At the ML-r2SCAN+rVV10 with HSE06 band edges level, AlB2-type ThNi2(10-10) on top of TiO2(100) [P42/mnm], fit 3 (remark: this method failed a lab check) shows an n-type Schottky barrier of 0.43 eV.
At the ML-r2SCAN+rVV10 with HSE06 band edges level, orthorhombic HfSi(210) on top of trigonal CaMg2As2(0001) (remark: this method failed a lab check) shows an n-type Schottky barrier of 1.00 eV.
According to ML-HSE06, In7Co14Bi2Rh7O45 (space group P-1) has a predicted band gap E_g of 2.20 eV.
At the ML-HSE06 level, SnP2O6 (space group P-31m) shows a hole effective mass of 0.82 m_0.
According to ML-r2SCAN+rVV10, Ge8Te68S24 glass (remark: a learned potential made the glass) has a formation energy of 0.05 eV per atom.
At the ML model of the study of a defect (r2SCAN+rVV10, against HSE06's band edges) level, the Br_S defect in hexagonal tungsten disulphide (space group P63/mmc, no. 194) (remark: further charges may be stable) shows an E_form (mid-gap Fermi level, growth conditions favoring the defect) of 1.65 eV.
According to ML-r2SCAN+rVV10 with HSE06 band edges, Mo vacancy in WMoS4 (space group P-3m1) (in the growth that favours it most) (remark: further charges may be stable) has a midgap formation energy of 4.08 eV.
At the ML-r2SCAN level, Hf2RuIr (space group P4/mmm) shows a predicted band gap E_g of 0.00 eV.
At the ML-r2SCAN+rVV10 level, Mg74B6C20 glass (density 2.501 g/cm³) (remark: a learned potential made the glass) shows a formation energy of 0.24 eV per atom.
According to ML-r2SCAN+rVV10, hexagonal Ga6Ca3NaC19 (space group P6/mmm, no. 191) has a G of 71 GPa.
According to ML-r2SCAN, the (310) surface plane of tetragonal ZnPa2Ge2 (space group P4/mbm, no. 127) has a vacuum work function of 3.68 eV.
At the ML-HSE06 level, monoclinic Tc2SrNa2H18 (space group Pm, no. 6) shows a predicted band gap E_g of 5.29 eV.
At the ML-r2SCAN+rVV10 level, P-3m1 Ho2O2Se(01-11) on P21/c Ba2Bi2O5(10-1) (remark: this method failed a lab check) shows a work per unit area to separate the interface into two free surfaces of 0.64 J/m2.
According to ML-HSE06, cubic HfMg6O8 (space group Fm-3m, no. 225) has an ε_∞ of 3.07.
According to ML-RPBE, the (001) surface plane of tetragonal InRh4S5 (space group I4/mmm, no. 139) has a H adsorption energy (RPBE) of 0.08 eV.
According to ML-r2SCAN, orthorhombic Sn3Ti6Dy4Eu9O35 (space group Amm2, no. 38) has an enthalpy of formation of -3.26 eV per atom.
According to ML-r2SCAN+rVV10, the interface between Rh(111) and YB6(111) (remark: this method failed a lab check) has a reversible work per unit area to separate the interface into two free surfaces of 3.51 J/m2.
At the ML-r2SCAN with HSE06's shift level, Ag27Si4Sb69 glass (remark: a learned potential made the glass; this method failed a lab check) shows a predicted Tauc bandgap E_g of 0.34 eV.
According to ML-r2SCAN, a crystalline V3TaN4 gate electrode on Al2O3 (remark: a learned potential made the glass) has a work of adhesion W_ad for rigid separation of 1.36 J/m2.
At the ML-r2SCAN+rVV10 with HSE06 band edges level, hexagonal Ba4Ta2O9(0001) with an orthorhombic ThSe2(100) overlayer shows a valence band step from the substrate to the film of -0.69 eV.
At the ML-r2SCAN level, orthorhombic LaAsS3 (space group Pna21, no. 33) shows an enthalpy of formation of -1.32 eV per atom.
At the ML-r2SCAN+rVV10 with HSE06 band edges level, rhombohedral NiBr2(0001) with a rhombohedral Al2O3(0001) overlayer shows a valence band step from the substrate to the film of 0.11 eV.
At the ML-r2SCAN level, tetragonal Zn7PdY2 (space group P-4m2, no. 115) shows a K_0 of 89 GPa.
According to ML-r2SCAN, orthorhombic Ba15Sn5Ge9Au6Se5 (space group Fmm2, no. 42) (temperature: 300) has a κ_L (avg., isotopically pure, 300 K, r2SCAN-BTE) of 0.66 W/m-K.